Estimates for ideal, clean interfaces

{"formula": "Mo₃Al₂C (100) [P4₁32] on top of strontium selenide (100) [Fm3̄m]", "xc": "estimated r²SCAN+rVV10", "remark": "this method failed a lab check: work of separation", "work of separation [J/m²]": 1.08}
{"formula": "platinum manganese (110) [P4/mmm] on top of dihafnium sulfide (101̄0) [P6₃/mmc]", "xc": "estimated r²SCAN+rVV10", "work of separation [J/m²]": 2.57}
{"formula": "zirconium monosilicide (010) [Cmcm] on top of molybdenum disulfide (0001) [R3m]", "xc": "estimated r²SCAN+rVV10", "remark": "this method failed a lab check: work of separation", "work of separation [J/m²]": 0.41}
{"formula": "Re(0001) on TiC(001) (rock salt structure)", "xc": "estimated r²SCAN+rVV10", "remark": "this method has passed no lab check, and failed one on pairs that react", "work of separation [J/m²]": 3.98}
{"formula": "YCu₅ (101̄0) [P6/mmm] on top of Sb₂TeSe₂ (0001) [R3m]", "xc": "estimated r²SCAN+rVV10", "remark": "this method failed a lab check: work of separation", "work of separation [J/m²]": 1.7}
{"formula": "boron phosphide (110) [F4̄3m] on top of SnF₃ (110) [Fm3̄m]", "xc": "estimated r²SCAN+rVV10", "work of separation [J/m²]": 1.37}
{"formula": "molybdenum disilicide (001) [I4/mmm] on top of bismuth oxychloride (001) [P4/nmm]", "xc": "estimated r²SCAN+rVV10", "remark": "this method failed a lab check: work of separation", "work of separation [J/m²]": 0.43}
{"formula": "scandium diboride (101̄1) [P6/mmm] on top of NbIr₃ (110) [Pm3̄m]", "xc": "estimated r²SCAN+rVV10", "work of separation [J/m²]": 4.62}
{"formula": "P-6m2 LiPd(10-10) on P-3m1 CaCd2P2(10-11)", "xc": "estimated r²SCAN+rVV10", "remark": "this method failed a lab check: work of separation", "work of separation [J/m²]": 1.93}
{"formula": "chromium antimonide (0001) [P6₃/mmc] on top of ZrRu (110) [Pm3̄m]", "xc": "estimated r²SCAN+rVV10", "work of separation [J/m²]": 2.83}
{"formula": "copper diselenide (101) [Pnnm] on top of NbRuSb (110) [F4̄3m]", "xc": "estimated r²SCAN+rVV10", "remark": "this method failed a lab check: work of separation", "work of separation [J/m²]": 2.09}
{"formula": "palladium (001) on top of titanium monosilicide (110)", "xc": "estimated r²SCAN+rVV10", "remark": "this method has passed no lab check, and failed one on pairs that react", "work of separation [J/m²]": 4.12}
{"formula": "Pb(001) on YAlO3(100) (orthorhombic perovskite structure)", "xc": "estimated r²SCAN+rVV10", "remark": "this method failed a lab check: a work of adhesion's change between two substrates", "work of separation [J/m²]": 0.56}
{"formula": "neodymium monoselenide (100) [Fm3̄m] on top of Ta₄N₅ (001) [I4/m]", "xc": "estimated r²SCAN+rVV10", "work of separation [J/m²]": 1.7}
{"formula": "Pd₇Se₂ (100) [P2₁/c] on top of hafnium disulfide (0001) [P3̄m1]", "xc": "estimated r²SCAN+rVV10", "remark": "this method failed a lab check: work of separation", "work of separation [J/m²]": 0.84}
{"formula": "I-42d SiO2(001) on Ia-3 AgSbF6(100)", "xc": "estimated r²SCAN+rVV10", "work of separation [J/m²]": 1.25}
{"formula": "LaRh₂ (110) [Fd3̄m] on top of thorium monotelluride (110) [Pm3̄m]", "xc": "estimated r²SCAN+rVV10", "work of separation [J/m²]": 3.2}
{"formula": "R-3m RbPrSe2(0001) on R-3m Al4C3(0001)", "xc": "estimated r²SCAN+rVV10", "work of separation [J/m²]": 0.25}
{"formula": "scandium niobate (010) [P2/c] on top of rubidium hexachloroplatinate (100) [Fm3̄m]", "xc": "estimated r²SCAN+rVV10", "work of separation [J/m²]": 0.33}
{"formula": "TiRe (111) [Pm3̄m] on top of NdCd (100) [Pm3̄m]", "xc": "estimated r²SCAN+rVV10", "work of separation [J/m²]": 3.66}
{"formula": "chromium aluminum carbide (101̄0) [P6₃/mmc] on top of silver (110) [Fm3̄m]", "xc": "estimated r²SCAN+rVV10", "work of separation [J/m²]": 1.77}
{"formula": "scandium diboride (112̄0) [P6/mmm] on top of hafnium tritelluride (001) [P2₁/m]", "xc": "estimated r²SCAN+rVV10", "work of separation [J/m²]": 1.15}
{"formula": "Fm-3m CrN(100) on R-3m CaCN2(01-12)", "xc": "estimated r²SCAN+rVV10", "work of separation [J/m²]": 0.9}
{"formula": "Pm-3m ScPt3(110) on Fm-3m InTe(100)", "xc": "estimated r²SCAN+rVV10", "work of separation [J/m²]": 2.32}